formula  space group  theory  refractive index at 589 nm (E ⊥ c)
Ba2Ca6O20Sb3Y3  P4_2/mmc  ML-r²SCAN shifted to the HSE06 gap  1.9
Cl2N3Sr3Ta  P6_3cm  ML-r²SCAN shifted to the HSE06 gap  2.2
Cl3Cr  R-3  ML-r²SCAN+U+rVV10 shifted to the HSE06 gap  2.1
Mo3Se8W  P-6m2  ML-r²SCAN shifted to the HSE06 gap + spin-orbit coupling  4.9